# ML estimates for materials that may not exist (not simulated directly)

ML-r²SCAN+rVV10 run on InCl3 (space group C2/m), at 300 K finished: isotopically pure lattice thermal conductivity = 2.26 W/(m K)
ML-DFT (r2SCAN) run on ZnReN2 (space group P63/mmc, no. 194), at 300 K finished: isotopically pure lattice thermal conductivity = 13.2 W/(m K)
ML-DFT (r2SCAN) run on Na2TlVO4 (space group I-42m, no. 121), temperature: 300 finished: mean lattice thermal conductivity with one isotope of each element at 300 K by the Boltzmann equation in r2SCAN = 1.06 W/(m K)
ML-DFT (r2SCAN) run on garnet Li3Nd3W2O12 finished: mean lattice thermal conductivity with one isotope of each element at 300 K by the Boltzmann equation in r2SCAN = 4.3 W/(m K)
ML-DFT (r2SCAN) run on PrAl4B3C6 (space group P-6m2, no. 187), at 300 K finished: isotopically pure lattice thermal conductivity = 38 W/(m K)
ML-r²SCAN+rVV10 run on K9Cu2TeAs3 (space group C2, no. 5), at 300 K finished: isotopically pure lattice thermal conductivity = 0.56 W/(m K)
ML-DFT (r2SCAN) run on HgIn2S4 (space group I-4, no. 82) finished: mean lattice thermal conductivity with one isotope of each element at 300 K by the Boltzmann equation in r2SCAN = 1.79 W/(m K)
ML-r²SCAN+U run on LiCdWF8 (space group I-4, no. 82), at 300 K finished: isotopically pure lattice thermal conductivity = 1.33 W/(m K)
ML-r²SCAN+U run on KTlBiF6 (space group Pmmm, no. 47), at 300 K finished: isotopically pure lattice thermal conductivity = 0.94 W/(m K)
ML-r²SCAN+rVV10 run on Ga6Hg3Se4S2 (space group P21, no. 4), at 300 K finished: isotopically pure lattice thermal conductivity = 0.88 W/(m K)
ML-r²SCAN+U run on ScMn2InO7 (space group Cmc21, no. 36), at 300 K finished: isotopically pure lattice thermal conductivity = 4.7 W/(m K)
ML-r²SCAN+rVV10 run on CsCuPTe2Se (space group P21/c, no. 14), at 300 K finished: isotopically pure lattice thermal conductivity = 0.33 W/(m K)
ML-r²SCAN+rVV10 run on Rb2WBr6 (space group Fm-3m, no. 225), at 300 K finished: isotopically pure lattice thermal conductivity = 0.48 W/(m K)
ML-DFT (r2SCAN) run on Ba5TaSb3O15 (space group C2/m), at 300 K finished: isotopically pure lattice thermal conductivity = 3.16 W/(m K)
ML-r²SCAN+rVV10 run on AgCuAl2Te4 (space group I-42m), at 300 K finished: isotopically pure lattice thermal conductivity = 3.8 W/(m K)
ML-DFT (r2SCAN) run on PbZnCl4 (space group I41/amd, no. 141) finished: mean lattice thermal conductivity with one isotope of each element at 300 K by the Boltzmann equation in r2SCAN = 0.72 W/(m K)
ML-r²SCAN+rVV10 run on Cs2Cd2Te2S (space group C2/m, no. 12), at 300 K finished: isotopically pure lattice thermal conductivity = 0.65 W/(m K)
ML-DFT (r2SCAN) run on SrGd2O4 (space group Pnma, no. 62), at 300 K finished: isotopically pure lattice thermal conductivity = 3.08 W/(m K)
ML-r²SCAN+rVV10 run on HgIn2Te4 (space group I-4, no. 82), at 300 K finished: isotopically pure lattice thermal conductivity = 1.50 W/(m K)
ML-DFT (r2SCAN) run on Sr7Cl2F12 (space group P-6), at 300 K finished: isotopically pure lattice thermal conductivity = 1.75 W/(m K)
ML-DFT (r2SCAN) run on LaIn3GaN5 (space group Ibam), temperature: 300 finished: mean lattice thermal conductivity with one isotope of each element at 300 K by the Boltzmann equation in r2SCAN = 5.2 W/(m K)
ML-r²SCAN+rVV10 run on CdBe2Se3 (space group Fdd2, no. 43) finished: mean lattice thermal conductivity with one isotope of each element at 300 K by the Boltzmann equation in r2SCAN = 7.4 W/(m K)
ML-r²SCAN+rVV10 run on LiIn2P5S8 (space group I-4m2, no. 119), temperature: 300 finished: mean lattice thermal conductivity with one isotope of each element at 300 K by the Boltzmann equation in r2SCAN = 0.68 W/(m K)
ML-r²SCAN+rVV10 run on cubic antiperovskite Ca3SbN finished: mean lattice thermal conductivity with one isotope of each element at 300 K by the Boltzmann equation in r2SCAN = 7.2 W/(m K)